Machine-learning estimates, not calculations

We ran surrogate hybrid DFT (HSE06) on a defect pair of an Y substitutional on Al and a Cr interstitial (Y_Al–Crᵢ) in corundum (Al₂O₃) and found that its binding energy of the complex for Y_Al⁰ + Crᵢ¹⁻ + e⁻ → (Y_Al–Crᵢ)²⁻ (> 0 is attractive) is 0.7 eV. When a defect pair of an Al substitutional on Si and a N substitutional on Si (Al_Si–N_Si) in 3C-CSi is calculated with estimated hybrid DFT (HSE06), the binding energy of the complex for Al_Si¹⁻ + N_Si¹⁺ → (Al_Si–N_Si)⁰ (> 0 is attractive) is 0.66 eV. When a defect pair of a Si vacancy and a H interstitial (V_Si–Hᵢ) in alpha-quartz O₂Si (No. 154) is calculated with surrogate hybrid DFT (HSE06), the binding energy of the complex for V_Si⁰ + Hᵢ¹⁺ → (V_Si–Hᵢ)¹⁺ (> 0 is attractive) is 1.47 eV. We ran ML-hybrid DFT (HSE06) on Fe on Ge's site next to interstitial Fe in α-quartz GeO2 (P3121) and found that its binding energy of the complex for E_F at midgap (> 0 is attractive) is 1.52 eV.